Surrogate-model predictions for known or invented materials.

ML-r2SCAN+U predicts that Ce₂NI₃ (space group I4₁/a) has a maximum spin moment within an atomic sphere of 1.0 Bohr magnetons.